Surrogate-model predictions

ML-HSE06 run on rhombohedral LaAlO3, nearest-neighbour pair of W substituting for La and Si substituting for Al finished: binding energy for Si_Al(+1) + W_La(+1) → Si_Al–W_La(+2) = 0.01 eV
ML-estimated HSE06 run on Ge in Fd-3m, migration of interstitial Co, diamond-cubic, charge +3 finished: activation energy for migration = 0.77 eV
ML-predicted r2SCAN run on HfO2, mobile interstitial In, q = +3, monoclinic finished: kinetic barrier to long-range diffusion = 2.33 eV
ML-r2SCAN run on silicon, +1 state of diffusing Zn interstitials finished: migration enthalpy = 0.42 eV
ML-predicted HSE06 run on wurtzite GaN in P63mc, Y at a site normally held by Ga and Be occupying one Ga site on neighbouring sites finished: binding energy associated with Be_Ga(-1) + Y_Ga(0) → Be_Ga–Y_Ga(-1) = 0.2 eV
ML-estimated HSE06 run on zircon (ZrSiO4), Al_Si-Mo_Zr pair (remark: shallow levels aren't counted) finished: thermodynamic charge transition level (0/-1) from the valence band = 3.92 eV
ML-predicted HSE06 run on zinc-blende ZnSe in F-43m, As at a Se site next to Sn in place of one Zn atom (remark: shallow levels aren't counted) finished: +1/-1 level, VBM-referenced = 2.07 eV
estimated HSE06 run on β-Si3N4, complex of Mg at a Si site and Sn in place of one Si atom finished: binding energy with the Fermi level at the conduction band's bottom = -1.43 eV
ML-predicted r2SCAN run on Al2O3 in C2/m, As atom at an interstitial site carrying total charge +3, θ-phase finished: migration barrier = 1.41 eV
surrogate HSE06 run on 3C-SiC, complex of Se at a Si site and a Mn atom at an interstitial site (remark: shallow levels aren't counted) finished: transition level above valence band (+4/+3) = 0.1 eV
ML-predicted HSE run on α-quartz SiO2 in P3221, vacancy of O next to interstitial vanadium (V, which isn't a vacancy) finished: pair binding energy (V_O^0 + vanadium_i^- → (V_O–vanadium_i)^-, positive means attraction) = 1.31 eV
ML-HSE06 run on rutile SnO2 in P42/mnm, carbon replacing a tin atom next to gallium replacing a tin atom finished: binding energy (positive if they attract) (C_Sn(0) + Ga_Sn(-1) → C_Sn–Ga_Sn(-1)) = 0.3 eV
surrogate r2SCAN run on zinc-blende BAs, Sr_B–V_B complex [-4] finished: migration barrier = 3.76 eV
ML-estimated HSE06 run on BN in F-43m, Nb on the B sublattice in the first coordination shell of Sb at a site normally held by B (remark: shallow levels aren't counted) finished: ε(+4/+3) referenced to the valence band edge = 1.6 eV
ML-r2SCAN run on TiSi2 in Fddd, Re migration by the vacancy mechanism, C54, on Ti's site, paired with a vacancy of Ti finished: migration barrier = 4.79 eV
ML-estimated HSE06 run on zinc-blende GaP, Hf in place of one Ga atom paired with a Li interstitial finished: binding energy (positive if they attract) (Hf_Ga(+1) + Li_i(+1) → Hf_Ga–Li_i(+2)) = -0.3 eV